Approximate values: calculated results with some random noise added.

Applied to a defect pair of a substitutional nitrogen impurity at the oxygen site and an indium vacancy in GaInO4Zn (P2/m, no. 10, modeled as an ordered alloy) (remark: N_O–v_In(+2) may not be converged; the host may rearrange around N_O(+2); the host may rearrange around v_In(0)), approximate r²SCAN gives the association energy (energy released on pairing) for N(O)•• + V(In)× ⇌ (N(O)–V(In))•• as 6.00 eV.
Q: What is the approximate PBE0 association energy (energy released on pairing) for Hf(Al)• + Si(Al)• ⇌ (Hf(Al)–Si(Al))•• for Hf on Al's site next to Si on Al's site in alpha-Al2O3 (R-3c)? A: about -0.86 eV.
Note that the approximate HSE06 association energy (energy released on pairing) for EF at the VBM for a defect pair of a substitutional aluminum impurity at the silicon site and a substitutional hafnium impurity at the silicon site in α-quartz O2Si (P3_221, no. 154) (remark: the host may rearrange around Al_Si–Hf_Si(+1)) is -0.12 eV.
This section concerns a defect pair of a substitutional aluminum impurity at the magnesium site and hydrogen in an interstitial position in MgO (Fm-3m, no. 225), whose association energy (energy released on pairing) for EF at the VBM in approximate HSE06 is about 0.07 eV.
For the association energy (energy released on pairing) for EF at midgap for a defect pair of a substitutional magnesium impurity at the titanium site and hydrogen in an interstitial position in anatase (O2Ti), the approximate HSE06 value is 0.3 eV.
The association energy (energy released on pairing) for C(P)′ + O(P)• ⇌ (C(P)–O(P))× obtained with approximate r²SCAN for a defect pair of a substitutional carbon impurity at the phosphorus site and a substitutional oxygen impurity at the phosphorus site in zinc-blende InP is about 0.49 eV.
Based on approximate r²SCAN, the association energy (energy released on pairing) for C(Si)× + P(Si)• ⇌ (C(Si)–P(Si))• for a defect pair of a substitutional carbon impurity and a substitutional phosphorus impurity in c-Si is estimated at about -0.49 eV.
Modelling a defect pair of a substitutional fluorine impurity at the oxygen site and a substitutional sulfur impurity at the oxygen site in low quartz (O2Si) (remark: the host may rearrange around F_O–S_O(+2)) with approximate PBE0, one finds that the association energy (energy released on pairing) for F(O)• + S(O)• ⇌ (F(O)–S(O))•• is about -0.6 eV.
The approximate HSE06 number for the association energy (energy released on pairing) for Mo(W)× + O(Se)× ⇌ (Mo(W)–O(Se))× of a defect pair of a substitutional molybdenum impurity at the tungsten site and a substitutional oxygen impurity at the selenium site in 2H-Se2W is 0.1 eV.
If you need the association energy (energy released on pairing) for S(N)• + Si(Al)• ⇌ (S(N)–Si(Al))•• for a defect pair of a substitutional sulfur impurity at the nitrogen site and a substitutional silicon impurity at the aluminum site in w-AlN, approximate PBE0 gives -0.5 eV.
Note that the approximate HSE06 association energy (energy released on pairing) for V(N)• + H(i)• ⇌ (V(N)–H(i))•• for a defect pair of a nitrogen vacancy and hydrogen in an interstitial position in zinc-blende BN (remark: the atom fills the vacancy; v_N–H_i can rearrange into a lower defect; v_N can rearrange into a lower defect) is 3.0 eV.
For a defect pair of a substitutional gallium impurity and nickel in an interstitial position in diamond cubic Si, we find the approximate HSE06 association energy (energy released on pairing) for Ga(Si)′ + Ni(i)× + h⁺ ⇌ (Ga(Si)–Ni(i))× to be 0.83 eV.
